These calculated values have been blurred a little, so none is exact

Formula, Space group, System, Theory, Remark, Result
β-Ga2O3, C2/m, nearest-neighbour pair of Ge occupying one Ga site and the V_Ga defect, approximate HSE06, the host may rearrange around Ge_Ga–v_Ga(+1), energy of the +1/0 transition below the conduction band bottom 3.82 eV
wurtzite AlN, -, Ca_Al substitution, approximate HSE06, -, ε(0/-1) measured down from the conduction band edge 4.25 eV